Predictions of a model fitted to DFT for real and hypothetical materials

Formula, Symmetry, System, Functional, Lattice thermal conductivity κ_pure of isotopically pure material [W/mK]
Sc2P3N7, "P1, triclinic", at 300 K, ML-r2SCAN, 10
BaNb4O11, "P6322, hexagonal", at 300 K, ML-r2SCAN, 1.7